# Output of a DFT surrogate for materials that may not exist (not simulated directly)

[ML-DFT-r2SCAN] HfFe4Co7Pt12 (R3m): bulk modulus B0 = 222 GPa